Approximate values: calculated results with some random noise added.

The approximate r2SCAN+rVV10 with HSE06 band edges data give the VBO (MgMoO$_4$ relative to HgCdO$_2$) for the MgMoO$_4$(010) (C2/m)/HgCdO$_2$(11-1) (C2/m) heterojunction as -1.5 eV.
For the Li$_2$S(110) (Fm-3m)/MnSe(100) (Fm-3m) heterojunction, the approximate r2SCAN+rVV10 with HSE06 band edges VBO (Li$_2$S relative to MnSe) is about -1.21 eV.
System: P63mc AlN(11-20) on F-43m SiGe(110); functional: approximate r2SCAN+rVV10 with HSE06 band edges; VBO (AlN relative to SiGe): -3.2 eV.
This section concerns I-42m Cu2ZnGeS4(001) on Fm-3m YN(100), whose VBO (Cu$_2$ZnGeS$_4$ relative to YN) in approximate r2SCAN+rVV10 with HSE06 band edges is about -0.09 eV.
Our approximate r2SCAN+rVV10 with HSE06 band edges estimate of the VBO (Ag$_2$ZnSnS$_4$ relative to WO$_3$) for the Ag$_2$ZnSnS$_4$(001) (I-42m)/WO$_3$(001) (P4/nmm) heterojunction is 1.55 eV.
The approximate r2SCAN+rVV10 with HSE06 band edges functional places the VBO (Sb$_2$Se$_3$ relative to CaZn$_2$As$_2$) for the Sb$_2$Se$_3$(101) (Pnma)/CaZn$_2$As$_2$(10-11) (P-3m1) heterojunction at about -1.37 eV.
With the approximate r2SCAN+rVV10 with HSE06 band edges functional, the VBO (InTaO$_4$ relative to Gd$_2$O$_3$) for the InTaO$_4$(110) (P2/c)/Gd$_2$O$_3$(110) (Ia-3) heterojunction (remark: 4f levels left out) works out to -0.33 eV.
Going by approximate r2SCAN+rVV10 with HSE06 band edges, the VBO (SrCaGe relative to SiO$_2$) for the SrCaGe(001) (Pnma)/SiO$_2$(101) (P4$_1$2$_1$2) heterojunction should be about 5.2 eV.
Here the VBO (CdSe relative to MgWO$_4$) for the CdSe(10-10) (P6$_3$mc)/MgWO$_4$(11-1) (P2/c) heterojunction is given by approximate r2SCAN+rVV10 with HSE06 band edges as 2.63 eV.
We consider the LaYO$_3$(100) (Pnma)/TiPtGe(110) (F-43m) heterojunction, for which the approximate r2SCAN+rVV10 with HSE06 band edges VBO (LaYO$_3$ relative to TiPtGe) is -2.9 eV.
